# Values estimated by a neural network for materials that may not exist (not calculations)

When Cs2PbTiO4 [R-3m, #166] is calculated with ML-hybrid DFT (HSE06), the predicted band gap Eg is 4.46 eV.

We ran ML-GW (G0W0 from HSE06) on Zr2P3NO13 [Cc, #9] and found that its predicted band gap Eg is 5.84 eV.

We ran ML-G0W0 with spin-orbit coupling on Ba2Ag2Ge3Se9 [P-1, #2] and found that its predicted band gap Eg is 2.10 eV.

We ran ML-hybrid DFT (HSE06) on MgIn2SSe3 [P1, #1] and found that its predicted band gap Eg is 2.34 eV.

When Zr15Al12HgSb2Pb2 [P-31m] is calculated with ML-hybrid DFT (HSE06), the predicted band gap Eg is 0.00 eV.

When LaThTaO6 [P212121] is calculated with ML-hybrid DFT (HSE06), the predicted band gap Eg is 5.62 eV.

We ran ML-GW (G0W0 from r2SCAN) on PaBO4 [I41/amd] and found that its predicted band gap Eg is 5.04 eV.

When Th2Al3ZnGeN9 [C2/c, #15] is calculated with ML-hybrid DFT (HSE06), the predicted band gap Eg is 3.35 eV.

We ran ML-hybrid DFT (HSE06) on RbPrHo2Te5 [R-3m, #166] (remark: 4f levels left out) and found that its predicted band gap Eg is 1.53 eV.

We ran ML-hybrid DFT (HSE06) on Na2Np2(PO4)F7 [P21/c] and found that its predicted band gap Eg is 3.52 eV.

When Ba2LaCo2AsO8 [C2] is calculated with ML-hybrid DFT (HSE06), the predicted band gap Eg is 3.25 eV.

We ran ML-DD-r2SCANH with spin-orbit coupling on SrCrN2 [Cmce, #64] and found that its predicted band gap Eg is 0.93 eV.